At the ML-r2SCAN level, NbAl3Ga6Co (F-43m) shows a transverse sound velocity of 2.87 km/s.

According to ML-r2SCAN+rVV10, CaScN (I4/mmm) has a transverse sound velocity of 4.03 km/s.

According to ML-r2SCAN+rVV10, BaCaSnC2 (Cmc21) has a transverse sound velocity of 2.51 km/s.

At the ML-r2SCAN level, Ru4RhZn5 (P4/mmm) shows a transverse sound velocity of 2.80 km/s.

According to ML-r2SCAN+U, BaY2CaO5 (P2/c) has a transverse sound velocity of 3.42 km/s.

According to ML-r2SCAN, Y2Pt6ZnB (R-3m) has a transverse sound velocity of 2.01 km/s.

At the ML-r2SCAN level, Ca2Pd3CuAs4 (P-4m2) shows a transverse sound velocity of 1.82 km/s.

At the ML-r2SCAN level, Ba5Sc4Au4 (I4/m) shows a transverse sound velocity of 1.27 km/s.

According to ML-r2SCAN, Li6VFe2 (R-3m) has a transverse sound velocity of 2.79 km/s.

According to ML-r2SCAN, VRu3Ga2 (P4/mmm) has a transverse sound velocity of 3.37 km/s.

At the ML-r2SCAN level, ScPdSn (P-62c) shows a transverse sound velocity of 2.58 km/s.

At the ML-r2SCAN level, La7ThSn23Pd7 (P4/m) shows a transverse sound velocity of 2.08 km/s.

According to ML-r2SCAN, Ca2Pd3PtSn4 (P-4m2) has a transverse sound velocity of 1.40 km/s.

At the ML-r2SCAN+U level, Te2O(AsO4)2 (Cmce) shows a transverse sound velocity of 2.53 km/s.

At the ML-r2SCAN+rVV10 level, Y6Si2Sn3GeBi3 (P-1) shows a transverse sound velocity of 2.14 km/s.

At the ML-r2SCAN level, Sc3RuPd2Ga3 (P-62m) shows a transverse sound velocity of 2.48 km/s.

According to ML-r2SCAN, Zr6IrSe2 (P-62m) has a transverse sound velocity of 2.82 km/s.

At the ML-r2SCAN level, La3Pd2Zn4 (C2/m) shows a transverse sound velocity of 1.42 km/s.

At the ML-r2SCAN level, CSe2 (C2/c) shows a transverse sound velocity of 1.53 km/s.

According to ML-r2SCAN, Mn3Ge2Se6 (P-31c) has a transverse sound velocity of 2.18 km/s.

According to ML-r2SCAN, TmPtNi (P-62m) has a transverse sound velocity of 1.92 km/s.

According to ML-r2SCAN, BaMgAg2Al (I-4m2) has a transverse sound velocity of 1.53 km/s.

According to ML-r2SCAN, Mn2RhSe4 (Cm) has a transverse sound velocity of 2.07 km/s.

According to ML-r2SCAN, La21Ru8C12Ga7 (Fm-3m) has a transverse sound velocity of 2.29 km/s.

At the ML-r2SCAN+rVV10 level, La6Cr2SeS3 (Pm) shows a transverse sound velocity of 2.34 km/s.

According to ML-r2SCAN+U, RbSrMnO4 (Pnma) has a transverse sound velocity of 2.56 km/s.

At the ML-r2SCAN level, Ba2Ni9Ag2Sn5Pd2 (P63mc) shows a transverse sound velocity of 1.99 km/s.

According to ML-r2SCAN+U, Sr2CrPbO6 (P4/mmm) has a transverse sound velocity of 3.06 km/s.

At the ML-r2SCAN+U level, FeS(SH) (P21/c) shows a transverse sound velocity of 3.01 km/s.

According to ML-r2SCAN+rVV10, Sc3In3PdTe8 (R-3m) has a transverse sound velocity of 1.93 km/s.

According to ML-r2SCAN, SrMgSn(PO4)2 (P-1) has a transverse sound velocity of 2.55 km/s.

At the ML-r2SCAN level, Sc2Ti4Ru3Pt (C2/m) shows a transverse sound velocity of 3.02 km/s.